Estimates, from a fitted model

# ML-estimated volume per atom [Å³]; ML-estimated bulk modulus [GPa]; ML-estimated thermal conductivity [W m⁻¹ K⁻¹]; ML-estimated characteristic Debye temperature [K]; ML-estimated highest zone-center phonon frequency [cm⁻¹]
Cs2CuF4, 20.0, 27.1, 1.05, 190, 490
F8HfMg2O3W, 12.60, 71, 1.94, 370, 890
CsMo3S2 [P-3m1], 23.7, 39.9, 4.29, 210, 440
Cu1.89Zn0.11P2O7, 11.09, 75, 3.46, 460, 1200
Ba4TiMn3O12, 13.13, 120, 1.77, 420, 710
RbNaV2O6, 15.88, 30.6, 1.69, 310, 1000
Bi10Cu5Br4, 27.9, 35.0, 4.63, 130, 160
Na3Nd2Sc3O9, 13.24, 114, 2.18, 500, 640